Machine-learning estimates, not calculations

tetragonal V3B2(201) on hexagonal NbN(10-10) was studied in ML-r2SCAN+rVV10, where its work of separation equals 3.81 J/m².
orthorhombic Cu3Ge(001) on fluorite ThO2(110) was studied in ML-r2SCAN+rVV10 (remark: this method failed a lab check: work of separation), where its work of separation equals 0.82 J/m².